# Estimates from a network trained on simulations for known or invented materials (not simulated directly)

[ML-r2SCAN+rVV10] Pnma CaTiO3(001) on Fm-3m TiN(100) (remark: this method failed a lab check): work of separation = 1.6 J/m²
[ML-r2SCAN+rVV10] cubic zirconium nitride (100)/palmierite-type Ba3P2O8(01-15) (remark: this method failed a lab check): work of separation = 0.9 J/m²